compound & space group & system & theory & result \\
\hline
rhombohedral Ba$_3$SmScO$_6$ & R$\bar{3}$c, rhombohedral & migration of the barium vacancy, ion charge: 2, path: the easiest & ML-HSE06 on a learned potential's paths & migration energy barrier 1.8 eV \\
rhombohedral Mg$_2$Zn$_3$TeS$_4$ & R3m, rhombohedral & - & ML-r2SCAN & predicted electronic band gap 1.0 eV \\
La2ZrIrAs2O2 & P-4m2 & - & ML-r2SCAN & predicted electronic band gap 0.0 eV \\
hexagonal Zr & P6$_3$/mmc, hexagonal & titanium dissolved at low concentration & ML-r2SCAN & solution energy E$_{sol}$ (elemental solute reference) 0.3 eV \\